Machine-learning estimates for possibly hypothetical materials.

compound, symmetry, functional, refractive index at 589 nm
SnP₂Se₃O₃, R3, ML-r2SCAN+rVV10 shifted to the HSE06 gap, 2.55
CsTi2H2F11, P-1, ML-r2SCAN shifted to the HSE06 gap, 1.50
pertechnetyl fluoride, P2₁/c, ML-r2SCAN+rVV10 shifted to the HSE06 gap, 2.26
Y2Se2S, Amm2, ML-r2SCAN shifted to the HSE06 gap, 2.81
C₁₄H₁₀As₂HfO₄S₄, P1̄, ML-r2SCAN+rVV10 shifted to the HSE06 gap, 2.17
C₇H₁₂O₁₀SZn, Cc, ML-r2SCAN+rVV10 shifted to the HSE06 gap, 1.73
Sr₂MgWN₄, Pmn2₁, ML-r2SCAN shifted to the HSE06 gap, 2.33
lanthanum gallate, Pnma, ML-r2SCAN shifted to the HSE06 gap, 2.09
MgSi2SbF13, Cmce, ML-r2SCAN shifted to the HSE06 gap, 1.49
K₂Zr(BO₃)₂, R3̄m, ML-r2SCAN shifted to the HSE06 gap, 1.74
Co₂(PO₄)F, C2/c, ML-r2SCAN+U shifted to the HSE06 gap, 1.74
ScTa₂V₂O₁₁, Amm2, ML-r2SCAN shifted to the HSE06 gap, 2.38
weberite-type calcium pyroantimonate, -, ML-r2SCAN shifted to the HSE06 gap, 1.87
phosphorus pentoxide, Cmcm, ML-r2SCAN shifted to the HSE06 gap, 1.60
K₂RaMo₂O₈, R3̄m, ML-r2SCAN shifted to the HSE06 gap, 1.87
K6InP3S14, C2/c, ML-r2SCAN+rVV10 shifted to the HSE06 gap, 2.15
Sr₃Cu₂Fe₂O₅Te₂, I4/mmm, ML-r2SCAN shifted to the HSE06 gap, 2.84
Sr₆N₂Po₃, P4̄m2, ML-r2SCAN+rVV10 shifted to the HSE06 gap, 2.83
CaPtGa₂O₅, Pnma, ML-r2SCAN shifted to the HSE06 gap, 2.17
BiAuHfTe₄, Pnma, ML-r2SCAN+rVV10 shifted to the HSE06 gap, 4.79
KInThCl₆, P6̄2c, ML-r2SCAN+rVV10 shifted to the HSE06 gap, 1.88
Ag₃GaS₃, C2/c, ML-r2SCAN shifted to the HSE06 gap, 2.88
Mg₂ZnCu₄Ge₂O₁₂, I4₁/a, ML-r2SCAN shifted to the HSE06 gap, 2.96
Y₅Ga₂B₂N₉, C2, ML-r2SCAN shifted to the HSE06 gap, 2.55
NaB₃Se₅, Pna2₁, ML-r2SCAN shifted to the HSE06 gap, 2.47
Zr₃SeS₈, R3̄m, ML-r2SCAN+rVV10 shifted to the HSE06 gap, 3.86
C₁₀H₈FMnN₃O₂, P1̄, ML-r2SCAN+rVV10 shifted to the HSE06 gap, 1.78
SbAuSnTe₃, P2₁/m, ML-r2SCAN+rVV10 shifted to the HSE06 gap, 4.57
Sr₂MnF₆, P4₂/mnm, ML-r2SCAN+U shifted to the HSE06 gap, 1.43
BaMnSc₂S₅, Amm2, ML-r2SCAN shifted to the HSE06 gap, 2.79
Na₂WTiN₄, P2/m, ML-r2SCAN shifted to the HSE06 gap, 3.39
Y₃Mg₂CrS₈, R3̄m, ML-r2SCAN shifted to the HSE06 gap, 2.46